Learned estimates of DFT results (not simulated directly).

interface between Mo(110) and InTaO4(010) / ML-r2SCAN+rVV10 with HSE06 band edges / Schottky barrier to the conduction band: 1.18 eV
interface between Pt3Sn(111) and CaF2(110) / ML-r2SCAN+rVV10 with HSE06 band edges / Schottky barrier to the conduction band: 4.92 eV
Pb(001) on ZnO(11−20) (wurtzite structure) / ML-r2SCAN+rVV10 with HSE06 band edges / Schottky barrier to the conduction band: -0.06 eV
Sn(100) on CaZrO3(001) (orthorhombic perovskite structure) / ML-r2SCAN+rVV10 with HSE06 band edges / Schottky barrier to the conduction band: 1.69 eV
Pt(001) on Li2SiO3(100) (lithium metasilicate structure) / ML-r2SCAN+rVV10 with HSE06 band edges / Schottky barrier to the conduction band: 3.98 eV
Li(110) on MoO3(100) (molybdite structure) / ML-r2SCAN+rVV10 with HSE06 band edges / Schottky barrier to the conduction band: 0.36 eV
K(110) on Ta2O5(100) (B-type pentoxide structure) / ML-r2SCAN+rVV10 with HSE06 band edges / Schottky barrier to the conduction band: 0.21 eV
interface between Ga(010) and SrO(001) / ML-r2SCAN+rVV10 with HSE06 band edges / Schottky barrier to the conduction band: 2.30 eV